Compound	Symmetry	Functional	Remark	Result
BiAlTeO6	P321	ML-r2SCAN	-	estimated band gap 3.06 eV
amorphous Co-Zr-Ni-B (16 at.% Zr, 13 at.% Ni and 5 at.% B, balance Co)	-	ML-r2SCAN	a learned potential made the glass	formation energy -0.04 eV/atom